- La2Hf2O7(110) [Fd-3m]/Te2O5(001) [P2_1] junction: ML-r2SCAN+rVV10 with HSE06 band edges valence-band offset (film minus the substrate) 0.7 eV
- SrS(100) [Fm-3m]/AlGaAs2(001) [P-4m2] [zincblende (100)] junction: ML-r2SCAN+rVV10 with HSE06 band edges valence-band offset (film minus the substrate) -1.7 eV
- Pnma CaTiO3(010) on P21/m ZrS3(001): ML-r2SCAN+rVV10 with HSE06 band edges valence-band offset (film minus the substrate) 0.0 eV
- LaAsTe(001) [Pnma]/CuGaSe2(110) [I-42d] junction: ML-r2SCAN+rVV10 with HSE06 band edges valence-band offset (film minus the substrate) 0.6 eV